| crystal | functional | remark | electron barrier from the first layer into the second layer [eV] |
|---|---|---|---|
| Ga0.5Al0.5P/Al0.9375In0.0625As heterostructure, pseudomorphic on GaAs(001) | ML-HSE06 + spin-orbit coupling | this method failed a lab check | 0.24 |
| Zn0.875Mg0.125O/Al0.625In0.375N heterostructure, pseudomorphic on Al0.1875Ga0.8125N(0001) | ML-HSE06 + spin-orbit coupling | this method failed a lab check | -0.21 |
| Ga0.6875In0.3125Sb/In0.75Al0.25As0.5P0.5 heterostructure, pseudomorphic on InP(001) | ML-HSE06 + spin-orbit coupling | this method failed a lab check | -0.26 |
| In0.9375Al0.0625As0.9375Sb0.0625/Zn0.3125Cd0.6875Se0.9375Te0.0625 heterostructure, pseudomorphic on InP(110) | ML-HSE06 + spin-orbit coupling | this method failed a lab check | 0.18 |
| Mg0.6875Zn0.3125Te/Cd0.0625Mg0.9375Se0.375Te0.625 heterostructure, pseudomorphic on Zn0.125Cd0.875Te(001) | ML-HSE06 + spin-orbit coupling | this method failed a lab check | -0.18 |
| Al0.8125In0.1875As/Al0.6875In0.3125As heterostructure, pseudomorphic on GaAs(001) | ML-HSE06 + spin-orbit coupling | this method failed a lab check | 0.03 |
| GaP/MgTe0.1875Se0.8125 heterostructure, pseudomorphic on Al0.3125Ga0.6875Sb(001) | ML-HSE06 + spin-orbit coupling | this method failed a lab check | 0.97 |
| HgSe0.0625S0.9375/In0.1875Al0.8125As0.5Sb0.5 heterostructure, pseudomorphic on InP(001) | ML-HSE06 + spin-orbit coupling | this method failed a lab check | 1.54 |
| In0.125Al0.875As0.0625Sb0.9375/Al0.125Ga0.875Sb on InAs0.8125Sb0.1875(110) | ML-HSE06 + spin-orbit coupling | this method failed a lab check | -0.50 |
| InAs/In0.25Al0.5625Ga0.1875As0.3125P0.6875 heterostructure, pseudomorphic on GaAs(001) | ML-HSE06 + spin-orbit coupling | this method failed a lab check | 0.77 |
| Ga0.875In0.125As/In0.375Al0.5625Ga0.0625As heterostructure, pseudomorphic on GaAs(001) | ML-HSE06 + spin-orbit coupling | this method failed a lab check | 0.35 |
| Ga0.3125In0.6875P/Al0.3125In0.6875P heterostructure, pseudomorphic on GaAs(001) | ML-HSE06 + spin-orbit coupling | this method failed a lab check | 0.31 |
| AlP/Al0.1875Ga0.8125As0.75P0.25 on GaAs0.5625P0.4375(001) | ML-HSE06 + spin-orbit coupling | this method failed a lab check | 0.67 |
| Ga0.75In0.25N/In0.25Al0.3125Ga0.4375N heterostructure, pseudomorphic on GaN(0001) | ML-HSE06 + spin-orbit coupling | this method failed a lab check | 0.37 |
| Al0.25Ga0.75N/Mg0.375Cd0.25Zn0.375O on ZnO(10−10) | ML-HSE06 + spin-orbit coupling | this method failed a lab check | -0.64 |
| Ga0.75In0.25Sb/Al0.6875In0.3125Sb heterostructure, pseudomorphic on GaSb(001) | ML-HSE06 + spin-orbit coupling | this method failed a lab check | 0.56 |